Predictions of a model fitted to DFT for possibly hypothetical materials

La2Rh4AuAs3 (space group P-4m2) was studied in ML-DFT-r2SCAN, where its formation energy per atom equals -0.92 eV/atom. A neutral O vacancy in HfSn2O6 (space group C2/c) (O-rich) was studied in ML-DFT-r2SCAN, where its energy of formation equals 3.46 eV. the CoPt–a-HfO$_2$ interface was studied in ML-DFT-r2SCAN (remark: a learned potential made the glass), where its work per unit area to separate the interface without relaxation equals 1.79 J/m^2. RhF$_3$(0001) on a Ta$_3$N$_5$(110) substrate was studied in ML-r²SCAN+rVV10 (remark: this method failed a lab check), where its W$_{sep}$ equals 2.42 J/m^2. Within ML-r²SCAN+rVV10, CuZn(110)/ZrO$_2$(100) (polar orthorhombic hafnia type) (remark: this method failed a lab check) is found to have a W$_{sep}$ of 0.85 J/m^2. Within an ML model of the study of a defect (r²SCAN+rVV10, against HSE06's band edges), a Br-on-Se substitution (Br$_{Se}$) in MgCdSe$_2$ (space group P$\bar{4}$m2, no. 115) (remark: further charges may be stable) is found to have a defect formation enthalpy at mid-gap E$_F$ under the growth conditions most favourable to the defect of 0.01 eV. Within ML-DFT-r2SCAN, ReSi (space group P$\bar{6}$, no. 174) is found to have a modulus of rigidity (G) of 117 GPa. Ca$_2$Ta$_4$Nb$_2$W$_6$O$_{35}$ (space group Pm, no. 6) was studied in ML-DFT-r2SCAN, where its predicted energy gap equals 2.63 eV.